ML estimates:

Calculations on CuCoCr2Te6 (Cm) with ML-r²SCAN+rVV10 yield a reflectance at a wavelength of 633 nm of 42.2 %.